Q: What does ML-r²SCAN give for Al12 Y1 (I4/mmm, No. 139)?
A: The estimated bandgap is 0.0 eV.

Task: estimate the ML-r2SCAN+U result for Ni1 O4 Pd3 (P-62m, No. 189).
Answer: estimated bandgap 0.0 eV

Q: What does ML-r²SCAN give for Al4 Cu6 Mg2 Zn1 (P3m1, No. 156)?
A: The estimated bandgap is 0.0 eV.

Task: estimate the ML-r2SCAN+rVV10 result for Ag6 Cd4 In3 S14 V1 (P1, No. 1).
Answer: estimated bandgap 0.6 eV

Q: What does ML-r²SCAN give for Al1 Sn2 (P312, No. 149)?
A: The estimated bandgap is 0.0 eV.

Q: What does ML-r2SCAN+rVV10 give for BeCu3Te4 (I-42m)?
A: The estimated bandgap is 0.0 eV.

Q: What does ML-r²SCAN give for MgPd4Au2Sn (P4/mmm)?
A: The estimated bandgap is 0.0 eV.

Q: What does ML-r²SCAN give for Nb1 Se6 Sr2 Zn1 (I4/m, No. 87)?
A: The estimated bandgap is 0.0 eV.

Task: estimate the ML-r²SCAN result for Ca5 Cu6 La1 Pb3 (P4mm, No. 99).
Answer: estimated bandgap 0.0 eV

Q: What does ML-r²SCAN give for Al4 Co1 (C2/m, No. 12)?
A: The estimated bandgap is 0.0 eV.

Task: estimate the ML-r²SCAN result for LiGa6Si (R-3m).
Answer: estimated bandgap 0.2 eV

Q: What does ML-r²SCAN give for Al2 Fe1 La1 Pd1 (I-4m2, No. 119)?
A: The estimated bandgap is 0.0 eV.

Q: What does ML-r²SCAN give for Ni3AuN (Cmmm)?
A: The estimated bandgap is 0.0 eV.

Task: estimate the ML-r2SCAN+rVV10 result for Ir3 O2 Ta3 (Cm, No. 8).
Answer: estimated bandgap 0.0 eV

Q: What does ML-r²SCAN give for Ge1 O3 Sr2 (Pmma, No. 51)?
A: The estimated bandgap is 2.4 eV.

Task: estimate the ML-r2SCAN+rVV10 result for RaSrAgSb (F-43m).
Answer: estimated bandgap 0.5 eV

Q: What does ML-r2SCAN+D4 give for Zn3WN4 (P1)?
A: The estimated bandgap is 2.5 eV.

Task: estimate the ML-r²SCAN result for Hf4GeC2Bi (P-6m2).
Answer: estimated bandgap 0.0 eV

Task: estimate the ML-r²SCAN result for Ge1 La3 Li2 (P6_3/mmc, No. 194).
Answer: estimated bandgap 0.0 eV

Q: What does ML-r²SCAN give for Co1 Ti1 V2 (P4/nmm, No. 129)?
A: The estimated bandgap is 0.0 eV.

Q: What does ML-r2SCAN+rVV10 give for ZnBr2·2H2O (Immm, No. 71)?
A: The estimated bandgap is 4.2 eV.

Task: estimate the ML-r²SCAN result for Al18 Cu12 Fe3 Mg1 Pt6 (P3m1, No. 156).
Answer: estimated bandgap 0.0 eV

Task: estimate the ML-r²SCAN result for Au1 Ga5 La2 (Cmcm, No. 63).
Answer: estimated bandgap 0.0 eV

Task: estimate the ML-r2SCAN+rVV10 result for LiPd2Bi (Fm-3m).
Answer: estimated bandgap 0.0 eV